Surrogate-model predictions

monoclinic HfO2 in P21/c, single Sc atom replacing Hf directly beside a single Fe atom replacing Hf | ML-predicted HSE06 | binding energy (positive if they attract) (Fe_Hf(+1) + Sc_Hf(-1) → Fe_Hf–Sc_Hf(0)): 0.35 eV
diamond cubic Si in Fd-3m, one Mn atom in an interstitial position and the Cl-on-Si substitution on neighbouring sites | ML-HSE06 (remark: shallow levels aren't counted) | +2/+1 ionization level above the VBM: 0.38 eV
SnO2, S_i [-2], rutile | ML-predicted r2SCAN | long-range migration barrier: 0.6 eV
α-Al2O3, Y on the Al site next to interstitial Li | ML-predicted HSE06 (remark: shallow levels aren't counted) | +1/-1 level relative to the VBM: 7.27 eV